Surrogate-model predictions

Pna21 MgSiN2(010) on R-3m B6P(10-11) by ML-predicted r2SCAN+rVV10 => work of separation 2.35 J m-2
I4/m Ti4O5(101) on P-3m1 PtSe2(0001) by ML-predicted r2SCAN+rVV10 => work of separation 2.27 J m-2
I4/m Ti4O5 (001)/I41/amd WB (001) interface by ML-predicted r2SCAN+rVV10 => work of separation 2.96 J m-2
I4/mmm Mn2Au(001) on Im-3m Cs(100) by ML-predicted r2SCAN+rVV10 => work of separation 0.87 J m-2
Im-3m K(110) on P21/c Pd7Se2(001) by ML-predicted r2SCAN+rVV10 => work of separation 1.46 J m-2
Fm-3m TaN (100)/P63/mmc Ta4AlC3 (0001) interface by ML-predicted r2SCAN+rVV10 => work of separation 3.8 J m-2
Im-3m W (100)/Fm-3m ScSb (100) interface by ML-predicted r2SCAN+rVV10 => work of separation 2.89 J m-2
Pnma LaAsTe (100)/I4/m Ga2Te5 (101) interface by ML-predicted r2SCAN+rVV10 => work of separation 0.7 J m-2